ML-r2SCAN shifted to the HSE06 gap predicts that trigonal Na₉La₄Y₂Bi₃Se₁₈ (space group P3m1, no. 156) has a Δn (long-wavelength limit) of 0.134.
ML-r2SCAN shifted to the HSE06 gap gives triclinic BaRaLi₄Y₂O₁₂ (space group P1̄, no. 2) a Δn (long-wavelength limit) of 0.104.
ML-r2SCAN shifted to the HSE06 gap predicts that monoclinic Na₂Cs₃PuO₆ (space group C2/m, no. 12) has a Δn (long-wavelength limit) of 0.0146.
ML-r2SCAN+rVV10 shifted to the HSE06 gap gives orthorhombic Ba₂₁CdGa₇Sb₂₃ (space group Pnma, no. 62) a Δn (long-wavelength limit) of 0.165.
ML-r2SCAN+U shifted to the HSE06 gap predicts that trigonal Sr₃MgGe₂BHO₁₀ (space group P3̄m1, no. 164) has a Δn (long-wavelength limit) of 0.0140.
ML-r2SCAN shifted to the HSE06 gap gives rhombohedral NaHf₂(PO₄)₃ (space group R3̄c, no. 167) a Δn (long-wavelength limit) of 0.0152.
ML-r2SCAN+U shifted to the HSE06 gap gives trigonal Rb₂BaMnV₂O₈ (space group P3̄m1, no. 164) a Δn (long-wavelength limit) of 0.034.
ML-r2SCAN+U shifted to the HSE06 gap gives rhombohedral SrSc₃Fe₃TiO₁₂ (space group R3, no. 146) a Δn (long-wavelength limit) of 0.052.
ML-r2SCAN+rVV10 shifted to the HSE06 gap predicts that monoclinic BaSiAs₂ (space group C2/c, no. 15) has a Δn (long-wavelength limit) of 0.126.
ML-r2SCAN shifted to the HSE06 gap gives Ag4GeO4 (space group P-1) a Δn (long-wavelength limit) of 0.067.
ML-r2SCAN+rVV10 shifted to the HSE06 gap predicts that Y2In3H10I5 (space group Cmcm) has a Δn (long-wavelength limit) of 0.066.
ML-r2SCAN+U+rVV10 shifted to the HSE06 gap gives tetragonal Ca₃Al₂O₅Br₂ (space group I4/mmm, no. 139) a Δn (long-wavelength limit) of 0.0149.
ML-r2SCAN+rVV10 shifted to the HSE06 gap gives CdBe4Se5 (space group I-4m2) a Δn (long-wavelength limit) of 0.045.
ML-r2SCAN+rVV10 shifted to the HSE06 gap gives K2TcOI5 (space group Pnma) a Δn (long-wavelength limit) of 0.178.
ML-r2SCAN shifted to the HSE06 gap gives trigonal RbNaThF₆ (space group P3̄1c, no. 163) a Δn (long-wavelength limit) of 0.0093.
ML-r2SCAN+rVV10 shifted to the HSE06 gap gives monoclinic S₁₀H₆CdCl₁₀O₆ (space group C2/c, no. 15) a Δn (long-wavelength limit) of 0.186.
ML-r2SCAN+rVV10 shifted to the HSE06 gap gives rhombohedral Cs₃K₃Cd₄Br₄F₁₀ (space group R3̄c, no. 167) a Δn (long-wavelength limit) of 0.040.
ML-r2SCAN shifted to the HSE06 gap gives La4MnOSe6 (space group P63mc) a Δn (long-wavelength limit) of 0.029.
ML-r2SCAN shifted to the HSE06 gap+SOC predicts that monoclinic NaSn₂TaO₆ (space group P2₁/c, no. 14) has a Δn (long-wavelength limit) of 0.078.
ML-r2SCAN+rVV10 shifted to the HSE06 gap gives rhombohedral CsLaTeO (space group R3m, no. 160) a Δn (long-wavelength limit) of 0.140.
ML-r2SCAN+rVV10 shifted to the HSE06 gap predicts that triclinic K₃Pa₂Te₉Pt₃W (space group P1̄, no. 2) has a Δn (long-wavelength limit) of 0.67.
ML-r2SCAN shifted to the HSE06 gap gives orthorhombic CuBiTeSe (space group I2₁2₁2₁, no. 24) a Δn (long-wavelength limit) of 0.34.
ML-r2SCAN shifted to the HSE06 gap predicts that CsCa2Nb3O10 (space group P4/mmm) has a Δn (long-wavelength limit) of 0.036.
ML-r2SCAN shifted to the HSE06 gap gives tetragonal CdBeO₂ (space group I4̄2d, no. 122) a Δn (long-wavelength limit) of 0.048.